Calculated results with some random noise added

{"formula": "monoclinic ZrO2", "sg": "P21/c", "case": "Sc on Zr's site next to Sc on Zr's site", "xc": "approximate HSE06", "ε(0/-2) referenced to the valence band edge [eV]": 0.8}
{"formula": "alpha-quartz SiO2", "sg": "P3221", "case": "vacancy left by a missing Si atom and As at a site normally held by Si on neighbouring sites", "xc": "approximate HSE06", "remark": "As_Si–v_Si(-1) has rearranged away from the named sites; the host may rearrange around As_Si–v_Si(-1)", "thermodynamic charge transition level (0/-1) from the valence band [eV]": 3.06}
{"formula": "monoclinic HfO2", "case": "Sn on the Hf site beside a N_O substitution", "xc": "approximate HSE06", "remark": "some electrons of N_O–Sn_Hf(-3) may be the host's own", "thermodynamic charge transition level (-1/-3) from the valence band [eV]": 4.81}
{"formula": "Hf0.5Zr0.5O2 in hafnia's polar orthorhombic form, with Hf and Zr in alternate (001) planes", "case": "C at an O site next to W substituting for Hf", "xc": "approximate HSE06", "remark": "some electrons of C_O–W_Hf(-4) may be the host's own", "-2/-4 thermodynamic level (from VBM) [eV]": 5.12}
{"formula": "sinoite (Si2N2O)", "case": "F_O-N_O complex", "xc": "approximate HSE06", "+1/0 level relative to the VBM [eV]": 1.47}
{"formula": "4H-SiC", "sg": "P63mc", "case": "Mg substituting for Si immediately neighbouring the Mg_Si substitutional defect", "xc": "approximate HSE06", "remark": "Mg_Si–Mg_Si can rearrange into a lower defect", "0/-1 charge-state transition energy above the VBM [eV]": 1.07}
{"formula": "wurtzite GaN", "sg": "P63mc", "case": "nearest-neighbour configuration of C at a site normally held by N and the In_Ga substitutional defect", "xc": "approximate HSE06", "ε(0/-1) above the valence band maximum [eV]": 1.07}
{"formula": "alpha-Al2O3", "case": "single H interstitial next to La on the Al sublattice", "xc": "approximate HSE06", "remark": "the host may rearrange around La_Al–H_i(+3)", "thermodynamic +3/+2 level above the valence band [eV]": 0.51}
{"formula": "wurtzite AlN", "sg": "P63mc", "case": "Li on Al's site next to Li on Al's site", "xc": "approximate HSE06", "remark": "the host may rearrange around Li_Al–Li_Al(0); Li_Al–Li_Al can rearrange into a lower defect", "ε(0/-1) above the valence band maximum [eV]": 2.12}
{"formula": "β-Ga2O3", "case": "Zr at a site normally held by Ga as a nearest neighbour of Cl at a site normally held by O", "xc": "approximate HSE06", "remark": "the host may rearrange around Cl_O–Zr_Ga(0); at or just beyond a band edge in HSE06", "ε(+2/0) above the valence band maximum [eV]": 4.39}
{"formula": "diamond-cubic Ge", "case": "As replacing a Ge atom paired with As at a Ge site", "xc": "approximate HSE06", "(+2/+1) level measured from the valence band maximum [eV]": 0.27}
{"formula": "bixbyite In2O3", "sg": "Ia-3", "case": "nearest-neighbour pair of the Hf_In substitutional defect and a vacancy on the O sublattice", "xc": "approximate HSE06", "transition level for +2/+1 relative to the VBM [eV]": 2.39}
{"formula": "hexagonal La2O3", "case": "F on O's site next to a vacancy of O", "xc": "approximate HSE06", "E(+2/+1) − E_VBM [eV]": 3.96}
{"formula": "hafnon (HfSiO4)", "case": "Si_Hf substitution next to Ti at a Hf site", "xc": "approximate HSE06", "remark": "Si_Hf–Ti_Hf(-4) may not be converged", "thermodynamic charge transition level (-3/-4) from the valence band [eV]": 6.59}
{"formula": "β-Si3N4", "case": "single Ge atom replacing Si directly beside the Hf-on-Si substitution", "xc": "approximate HSE06", "transition level for 0/-2 relative to the VBM [eV]": 4.3}
{"formula": "cubic GaAs", "case": "S_As substitutional defect and one Cu atom in place of a host Ga atom side by side", "xc": "approximate HSE06", "transition level above valence band (0/-1) [eV]": 0.09}
{"formula": "bulk 2H-MoS2", "case": "nearest-neighbour pair of N substituting for S and the Mo vacancy", "xc": "approximate HSE06", "remark": "N_S–v_Mo(-1) can rearrange into a lower defect; the host may rearrange around N_S–v_Mo(-2); N_S–v_Mo can rearrange into a lower defect", "-1/-2 thermodynamic level (from VBM) [eV]": 1.25}
{"formula": "rock-salt MgO", "case": "Li on Mg's site", "xc": "approximate HSE06", "+1/0 charge-state transition energy above the VBM [eV]": 0.05}
{"formula": "c-Si", "case": "substitutional bismuth on the silicon sublattice beside gold in place of one silicon atom", "xc": "approximate HSE06", "location of ε(0/-1) above the valence band edge [eV]": 0.56}